Rough figures, taken from calculations and perturbed at random

Task: estimate the approximate HSE result for a Te substitutional adjacent to a F interstitial (Te_{Si}–Fᵢ) in Si.
Answer: binding energy (positive = bound) for Te_{Si}• + Fᵢ′ ⇌ (Te_{Si}-Fᵢ)× 1.5 eV

Task: estimate the approximate HSE result for Ca substituting for Hf adjacent to a H interstitial (Ca_{Hf}–Hᵢ) in m-HfO₂.
Answer: transition level (3-/-) above E_v 4.2 eV